Machine-learning estimates for materials that may not exist:

## hexagonal molybdenum boride MoB2 in P63/mmc, No. 194
ML-DFT-r2SCAN results
F_vib(100 K): 91.3 meV atom⁻¹

## orthorhombic Sc-Co-Ga compound ScCoGa2 in Cmcm, No. 63
ML-DFT-r2SCAN results
F_vib(100 K): 29.2 meV atom⁻¹

## rhombohedral Bi4Te3O3 in R3m, No. 160
ML-r2SCAN+rVV10 results
F_vib(100 K): 18.9 meV atom⁻¹

## rhombohedral mercury niobium chromium oxide HgNbCr2O6 in R3, No. 146
ML-r2SCAN+U results
F_vib(100 K): 64.5 meV atom⁻¹